Machine-learning estimates, not calculations

ML-predicted hybrid DFT (HSE06) run on monoclinic gallium oxide, iron-chromium pair (Fe_Ga–Crᵢ) finished: binding energy E_b for Fe_Ga[0] + Crᵢ[+] → (Fe_Ga-Crᵢ)[+] (> 0 is attractive) = 0.47 eV
estimated hybrid DFT (HSE06) run on HfO₂ (hafnium oxide) (Pca2₁), complex formed by nitrogen replacing oxygen and vanadium in an interstitial position finished: binding energy E_b for N_O[−] + vanadiumᵢ[3+] → (N_O-vanadiumᵢ)[2+] (> 0 is attractive) = 1.46 eV